ML-r²SCAN+rVV10 gives amorphous Ba$_{0.71}$N$_{0.29}$ (density 2.443 g/cm³) (remark: a learned potential made the glass; the potential biases the coordination) a mean coordination of 6.3.